# Output of a DFT surrogate for known or invented materials

Mo(110) on Nb-ended NbB2(0001) (aluminium diboride structure) by ML-r2SCAN+rVV10 (remark: this method failed a lab check) -> reversible work per unit area to separate the interface into two free surfaces 5.63 J/m^2
Ta3N5(110) with a Na(110) overlayer by ML-r2SCAN+rVV10 (remark: this method failed a lab check) -> reversible work per unit area to separate the interface into two free surfaces 1.00 J/m^2
GaPO4(01−12) with a Fe(110) overlayer by ML-r2SCAN+rVV10 (remark: this method failed a lab check) -> reversible work per unit area to separate the interface into two free surfaces 1.66 J/m^2
Fe(110) on Sr2TiO4(001) (K2NiF4 structure) by ML-r2SCAN+rVV10 (remark: this method failed a lab check) -> reversible work per unit area to separate the interface into two free surfaces 1.24 J/m^2
YVO4(100) with a CuAu(101) overlayer by ML-r2SCAN+rVV10 (remark: this method failed a lab check) -> reversible work per unit area to separate the interface into two free surfaces 0.64 J/m^2
Ta(110) on ZrC(110) (rock salt structure) by ML-r2SCAN+rVV10 (remark: this method failed a lab check) -> reversible work per unit area to separate the interface into two free surfaces 4.93 J/m^2
LiCl(110) with a CuZn(110) overlayer by ML-r2SCAN+rVV10 (remark: this method failed a lab check) -> reversible work per unit area to separate the interface into two free surfaces 0.42 J/m^2
HfGeO4(112) with a Cr(110) overlayer by ML-r2SCAN+rVV10 (remark: this method failed a lab check) -> reversible work per unit area to separate the interface into two free surfaces 2.64 J/m^2
Rh(111) on Ca-ended CaZrO3(010) (orthorhombic perovskite structure) by ML-r2SCAN+rVV10 (remark: this method failed a lab check) -> reversible work per unit area to separate the interface into two free surfaces 1.33 J/m^2
Pd(001) on TiO2(110) (rutile structure) by ML-r2SCAN+rVV10 (remark: this method failed a lab check) -> reversible work per unit area to separate the interface into two free surfaces 1.23 J/m^2
TiAl(101) on BaSO4(100) (baryte structure) by ML-r2SCAN+rVV10 (remark: this method failed a lab check) -> reversible work per unit area to separate the interface into two free surfaces 0.69 J/m^2
ThO2(111) with a Pb(111) overlayer by ML-r2SCAN+rVV10 (remark: this method failed a lab check) -> reversible work per unit area to separate the interface into two free surfaces 0.46 J/m^2
layered boron nitride-structured BN(0001) with a Mg(0001) overlayer by ML-r2SCAN+rVV10 (remark: this method failed a lab check) -> reversible work per unit area to separate the interface into two free surfaces 0.22 J/m^2
PtCoO2(11−20) with a Pd(001) overlayer by ML-r2SCAN+rVV10 (remark: this method failed a lab check) -> reversible work per unit area to separate the interface into two free surfaces 2.48 J/m^2
O-terminated PtCoO2(01−11) with a K(110) overlayer by ML-r2SCAN+rVV10 (remark: this method failed a lab check) -> reversible work per unit area to separate the interface into two free surfaces 1.66 J/m^2
C54-structured TiSi2(010) with a Rh(111) overlayer by ML-r2SCAN+rVV10 (remark: this method failed a lab check) -> reversible work per unit area to separate the interface into two free surfaces 4.85 J/m^2
Si-terminated V3Si(111) with a Pb(111) overlayer by ML-r2SCAN+rVV10 (remark: this method failed a lab check) -> reversible work per unit area to separate the interface into two free surfaces 1.86 J/m^2
Ta2C(0001) with a Pt(111) overlayer by ML-r2SCAN+rVV10 (remark: this method failed a lab check) -> reversible work per unit area to separate the interface into two free surfaces 6.13 J/m^2
PbWO4(101) with a Ta(110) overlayer by ML-r2SCAN+rVV10 (remark: this method failed a lab check) -> reversible work per unit area to separate the interface into two free surfaces 1.48 J/m^2
Ti-terminated TiB2(0001) with a W(110) overlayer by ML-r2SCAN+rVV10 (remark: this method failed a lab check) -> reversible work per unit area to separate the interface into two free surfaces 5.87 J/m^2
MgTiO3(10−14) with a RuAl(110) overlayer by ML-r2SCAN+rVV10 (remark: this method failed a lab check) -> reversible work per unit area to separate the interface into two free surfaces 1.26 J/m^2
Ti-terminated Ti2SC(0001) with a Pt(001) overlayer by ML-r2SCAN+rVV10 (remark: this method failed a lab check) -> reversible work per unit area to separate the interface into two free surfaces 6.10 J/m^2
NaCl(110) with an Ag(111) overlayer by ML-r2SCAN+rVV10 (remark: this method failed a lab check) -> reversible work per unit area to separate the interface into two free surfaces 0.45 J/m^2
PbWO4(101) with a TiAl(101) overlayer by ML-r2SCAN+rVV10 (remark: this method failed a lab check) -> reversible work per unit area to separate the interface into two free surfaces 1.14 J/m^2